However they are worded, all statements below give machine-learned estimates of the named method's results, not calculations or measurements. Some random noise has been added.

Our ML-predicted r2SCAN+rVV10 estimate of the relaxed interfacial work of separation for the Pt(111)/MgO(110) (rock salt structure) interface after the addition of 11.5 atoms/nm² of Si (remark: this method failed a lab check: a work of adhesion's change between two substrates) is about 1.26 J/m2.
Evaluating the segregation energy (best interface site versus semiconductor bulk, negative values favour pile-up) for the Ga_Si substitutional defect at the interface between Nb3Sn (relaxed from COD 1523423) and Si(001) (remark: an idealized interface) with ML-predicted r2SCAN gives -1.3 eV.
We report the ML-predicted HSE06 pairing energy (isolated neutral defects minus neutral pair, positive if bound) for the 1NN complex of the Al_i defect with one As atom in place of a host Ti atom in anatase TiO2 as about 0.5 eV.
Evaluating the neutral-pair binding energy for the Fe-on-Ge substitution adjacent to Ba at a site normally held by Ge in Ge with ML-predicted HSE06 gives about 1.3 eV.
Based on ML-predicted HSE06, the binding energy (neutral pair relative to its separate neutral parts, positive if bound) for the 1NN complex of an extra B atom between lattice sites with the Li-on-Hf substitution in HfO2 (Pca21) is estimated at 8.0 eV.
The ML-predicted r2SCAN value of the minimum segregation energy (interface minus semiconductor interior, at the most favourable site) for substitutional Sb at the interface between Yb and Si(111) (remark: an idealized interface) is -0.9 eV.
The ML-predicted HSE06 data give the neutral-state binding energy for the nearest-neighbour pair of substitutional Cr on the Ga site and a single Ru interstitial in In0.5Ga0.5As, with In and Ga in alternate (001) planes (the real alloy is mostly random) as about 1.2 eV.
ML-predicted r2SCAN+rVV10 | Ir(111) in contact with B-type pentoxide-type Ta2O5(111) across an interface containing 2.0e14 Si atoms per square centimetre (remark: this method failed a lab check: a work of adhesion's change between two substrates) | film-substrate work of separation (including relaxation, with the impurity remaining on the surface where it is more stable) | about 1.3 J/m²
Within the ML-predicted r2SCAN approximation, the work of separation for Au(001) in contact with W2C(101) (ζ-Fe2N structure) across an interface containing a sheet density of 5.9e14 N atoms per cm² (remark: not checked against measurements) takes the value 0.8 J/m2.
ML-predicted HSE06 | the Sr-on-Zr substitution as a nearest neighbour of S on the O sublattice in HfZrO4 (Pc) | neutral binding energy (referenced to the two isolated neutral defects, positive if pairing is favoured) | 0.46 eV
For Cu(111) on Li2SiO3(100) (lithium metasilicate structure) with an amount of C equivalent to 0.62 ML trapped beneath the film (remark: not checked against measurements), the ML-predicted r2SCAN relaxed interfacial work of separation is 0.1 J/m2.
Question: For the nearest-neighbour pair of Pt occupying one Ge site and a single Ta interstitial in SiGe, what is the pairing energy (isolated neutral defects minus neutral pair, positive if bound) in ML-predicted HSE06? Answer: 1.91 eV.
Next is Bi(0001) on anti-CdI2-type Ta2C(01-12) with 1.3e15 atoms/cm² of B between them (remark: not checked against measurements), where ML-predicted r2SCAN puts the separation energy per unit area (after relaxation, impurity kept on the side that minimizes the energy) at 0.8 J/m².
As for a single B atom replacing Si at an interface site in the Al/SiGe(001) stack (remark: an idealized interface), the dopant segregation energy (best interface site relative to the semiconductor interior, negative if the interface is preferred) with ML-predicted r2SCAN comes out at about -0.2 eV.
